Estimates for ideal, clean interfaces

| Compound | Functional | Remark | Result |
|---|---|---|---|
| V$_3$Si(111) (Pm-3n) on WC(11-20) (P-6m2) | ML-r2SCAN+rVV10 | - | separation work 4.95 J/m2 |
| I4/m Ti5Te4(110) on Fm-3m LiCl(100) | ML-r2SCAN+rVV10 | this method failed a lab check: work of separation | separation work 0.4 J/m2 |
| Hf$_5$Si$_3$(10-10) (P6$_3$/mcm) on Re(10-10) (P6$_3$/mmc) | ML-r2SCAN+rVV10 | - | separation work 5.29 J/m2 |
| Au(001) on BeO(11−20) (wurtzite structure) | ML-r2SCAN+rVV10 | this method failed a lab check: a work of adhesion's change between two substrates | ideal work of separation (W$_{sep}$) 0.56 J/m2 |
| P4/nmm NdOBr(001) on Pnma CaSnO3(010) | ML-r2SCAN+rVV10 | - | separation work 0.46 J/m2 |
| Nb$_3$B$_2$(110) (P4/mbm) on HfTe$_2$(0001) (P-3m1) | ML-r2SCAN+rVV10 | - | separation work 1.74 J/m2 |
| P63/mmc Ti3Al(10-10) on P21/c MoO2(010) | ML-r2SCAN+rVV10 | - | separation work 4.54 J/m2 |
| InSb(110) (F-43m) on NiF$_2$(110) (P4$_2$/mnm) | ML-r2SCAN+rVV10 | - | separation work 0.67 J/m2 |
| Co2Si-type Ni$_2$Si(101) with a Ca(001) overlayer | ML-r2SCAN+rVV10 | this method has passed no lab check, and failed one on pairs that react | ideal work of separation (W$_{sep}$) 2.46 J/m2 |
| MoC(10-10) (P-6m2) on Li$_2$Te(110) (Fm-3m) | ML-r2SCAN+rVV10 | this method failed a lab check: work of separation | separation work 0.89 J/m2 |
| PrAlO$_3$(11-20) (R-3c) on K$_2$Pt(110) (Fm-3m) | ML-r2SCAN+rVV10 | - | separation work 1.09 J/m2 |
| P63/mmc Sr(0001) on Fm-3m ZrO2(110) | ML-r2SCAN+rVV10 | this method failed a lab check: work of separation | separation work 1.36 J/m2 |
| CaAg(010) (Cmcm) on MoP$_2$(010) (Cmc2$_1$) | ML-r2SCAN+rVV10 | - | separation work 1.84 J/m2 |
| Ti(0001) (P6$_3$/mmc) on YNi$_2$(111) (Fd-3m) | ML-r2SCAN+rVV10 | - | separation work 3.42 J/m2 |
| La$_2$Pd$_2$O$_5$(110) (P4$_2$/m) on MgAl$_2$O$_4$(111) (Fd-3m) | ML-r2SCAN+rVV10 | - | separation work 2.9 J/m2 |
| TiRe(111) (Pm-3m) on HfGeTe$_4$(010) (Cmc2$_1$) | ML-r2SCAN+rVV10 | this method failed a lab check: work of separation | separation work 2.24 J/m2 |